Surrogate-model predictions

Compound & Space group & Case & Method & Remark & Result \\
\hline
Si & Fd-3m & Sb migration by the interstitial mechanism, diamond-cubic, charge 0 & estimated hybrid DFT (HSE06) & - & migration barrier 0.79 eV \\
monoclinic ZrO2 & No. 14 & niobium substitutional on zirconium adjacent to an interstitial lithium atom & ML-predicted hybrid DFT (HSE06) & - & binding energy (positive if they attract) (Nb_Zr(0) + Li_i(+1) → Nb_Zr–Li_i(+1)) 0.17 eV \\
monoclinic HfO2 & No. 14 & rhenium substitutional on hafnium adjacent to an interstitial fluorine atom & surrogate hybrid DFT (HSE06) & - & binding energy (positive if they attract) (Re_Hf(-1) + F_i(-1) → Re_Hf–F_i(-2)) -0.03 eV \\
SiC & No. 186 & V_C-mediated Zr_C diffusion, 4H, neutral charge state & estimated hybrid DFT (HSE06) & - & migration barrier 5.21 eV \\
beta-Si3N4 & No. 176 & interstitial beryllium atom adjacent to interstitial nitrogen & ML-estimated hybrid DFT (HSE06) & shallow levels aren't counted & transition level above valence band (0/-1) 3.25 eV \\
wurtzite ZnO & - & zinc-site vacancy adjacent to an interstitial carbon atom & estimated hybrid DFT (HSE06) & shallow levels aren't counted & transition level below conduction band (+2/+1) 2.2 eV \\
zinc-blende ZnS & No. 216 & fluorine substitutional on sulfur adjacent to a nickel substitutional on zinc & estimated hybrid DFT (HSE06) & - & binding energy (positive if they attract) (between neutral defects) 1.73 eV \\
wurtzite GaN & P63mc & C on N's site next to Sr on Ga's site & ML-estimated hybrid DFT (HSE06) & - & binding energy (positive if they attract) (C_N(+3) + Sr_Ga(+1) → C_N–Sr_Ga(+4)) 3.05 eV \\
wurtzite AlN & - & hafnium substitutional on aluminum adjacent to a tellurium substitutional on nitrogen & surrogate hybrid DFT (HSE06) & - & binding energy (positive if they attract) (Hf_Al(-1) + Te_N(0) → Hf_Al–Te_N(-1)) 1.53 eV \\
sinoite (Si2N2O) & - & interstitial copper atom adjacent to an interstitial vanadium atom & ML-predicted hybrid DFT (HSE06) & shallow levels aren't counted & transition level below conduction band (+3/+2) 5.01 eV \\
C & Fd-3m & Se on C's site next to interstitial C & ML-estimated hybrid DFT (HSE06) & - & binding energy (positive if they attract) (Se_C(+2) + C_i(0) → Se_C–C_i(+2)) 1.14 eV \\
CdTe & No. 216 & C_i migration, zinc-blende, 2- charge state & ML-predicted DFT (r2SCAN) & - & migration barrier 0.84 eV \\
HfZrO4 & No. 7 & carbon substitutional on oxygen adjacent to an interstitial fluorine atom, an ordered alloy & ML-predicted hybrid DFT (HSE06) & - & binding energy (positive if they attract) (C_O(-2) + F_i(-1) → C_O–F_i(-3)) -0.06 eV \\
cuprite (Cu2O) & - & nitrogen substitutional on oxygen adjacent to an interstitial cobalt atom & ML-hybrid DFT (HSE06) & - & binding energy (positive if they attract) (Fermi level at the valence band's top) 0.83 eV \\
YOF & R-3m & Nb migration by the vacancy mechanism, rhombohedral, on Y's site, paired with a vacancy of Y, charge -1 & ML-DFT (r2SCAN) & - & migration barrier 3.49 eV \\
quartz (SiO2) & No. 154 & interstitial potassium atom adjacent to interstitial oxygen & ML-predicted hybrid DFT (HSE06) & - & binding energy (positive if they attract) (Fermi level at the valence band's top) -0.76 eV \\